ML estimates for real and hypothetical materials (not calculations)

1. AlGaAs2 (space group I-42d), pair of Ga_Al and Al_Ga antisite defects, charge: 0: ML-r2SCAN+rVV10 antisite pair formation energy (nearby sites) 0.03 eV
2. NaMgP (space group P4/nmm), pair of Mg_Na and Na_Mg antisite defects, charge: 0: ML-r2SCAN meta-GGA antisite pair formation energy (nearby sites) 1.56 eV
3. CuGaPo2 (space group I-42d), pair of Cu_Ga and Ga_Cu antisite defects, charge: 0: ML-r2SCAN+rVV10 antisite pair formation energy (nearby sites) 0.77 eV
4. MgCO3 (space group Pnma), pair of C_O and O_C antisite defects, charge: 0: ML-r2SCAN meta-GGA antisite pair formation energy (nearby sites) 10.12 eV